Estimated by a model fitted to DFT

{"formula": "R-3m NaN3(01-12) on R-3m CaCN2(01-12)", "xc": "estimated r2SCAN+rVV10", "work of separation W_sep [J m-2]": 0.77}
{"formula": "film of AuSn4 (010) on LiI (100)", "xc": "estimated r2SCAN+rVV10", "remark": "this method failed a lab check: work of separation", "work of separation W_sep [J m-2]": 0.27}
{"formula": "film of Mo3B2 (100) on Cs (110)", "xc": "estimated r2SCAN+rVV10", "work of separation W_sep [J m-2]": 0.9}
{"formula": "V(110) on B-ended HfB2(0001) (aluminium diboride structure)", "xc": "estimated r2SCAN+rVV10", "remark": "this method has passed no lab check, and failed one on pairs that react", "work of separation W_sep [J m-2]": 6.69}
{"formula": "LiYF4 (101) (scheelite structure)/Al (001) interface", "xc": "estimated r2SCAN+rVV10", "remark": "this method failed a lab check: a work of adhesion's change between two substrates", "work of separation W_sep [J m-2]": 0.38}
{"formula": "Fm-3m Rh(111) on P42/mnm SnO2(101)", "xc": "estimated r2SCAN+rVV10", "remark": "this method failed a lab check: work of separation", "work of separation W_sep [J m-2]": 2.1}
{"formula": "film of BaO2 (001) on cubic SrZrO3 (100)", "xc": "estimated r2SCAN+rVV10", "work of separation W_sep [J m-2]": 0.76}
{"formula": "Cmcm Nb2B3(010) on Fm-3m Mg2Sn(110)", "xc": "estimated r2SCAN+rVV10", "remark": "this method failed a lab check: work of separation", "work of separation W_sep [J m-2]": 2.31}
{"formula": "film of Ni3S2 (10-11) on GdSb (100)", "xc": "estimated r2SCAN+rVV10", "work of separation W_sep [J m-2]": 1.59}
{"formula": "film of CaF2 (110) on Ge2Sb2Te5 (0001)", "xc": "estimated r2SCAN+rVV10", "work of separation W_sep [J m-2]": 0.27}
{"formula": "film of TlAlF4 (001) on SrZn2As2 (0001)", "xc": "estimated r2SCAN+rVV10", "work of separation W_sep [J m-2]": 0.3}
{"formula": "film of ZrMo2O8 (001) on CuAlSe2 (110)", "xc": "estimated r2SCAN+rVV10", "work of separation W_sep [J m-2]": 0.75}